{"formula": "film of α-Pt₂Si (101) on tetragonal Ga₂AsP (100) [zincblende (110)]", "xc": "ML-r2SCAN+rVV10", "remark": "this method failed a lab check", "interfacial work of separation [J m⁻²]": 1.66}